1. Cr6In7Mn7(0001) surface (space group P-3m1): ML-r2SCAN meta-GGA (r2SCAN) adsorption energy for *S -1.54 eV
2. MgGa2As2(10-11) surface (space group R-3m): ML-RPBE RPBE-calculated chlorine adsorption energy ΔE_Cl* -1.25 eV
3. Hf2Fe3Co(10-10) surface (space group P63/mmc): ML-RPBE RPBE-calculated oxygen adsorption energy ΔE_O* -2.81 eV
4. Sr2Pt8As (space group Amm2), (100) surface: ML-RPBE RPBE Ead(CH3) 0.46 eV
5. YCu3Ni2Sn(112) surface (space group I4/mmm): ML-RPBE RPBE-calculated hydrogen adsorption energy ΔE_H* -0.57 eV
6. Ca6InCu27Pd3Au3(112) surface (space group Pmmm): ML-r2SCAN H2O adsorption energy using the regularized-restored SCAN (r²SCAN) functional -0.78 eV
7. Li14ZrBiAs7Au7(001) surface (space group I4/m): ML-RPBE RPBE-calculated chlorine adsorption energy ΔE_Cl* -1.15 eV
8. Zn2Pd3In(001) surface (space group P4/mmm): ML-r2SCAN meta-GGA (r2SCAN) adsorption energy for *H -0.16 eV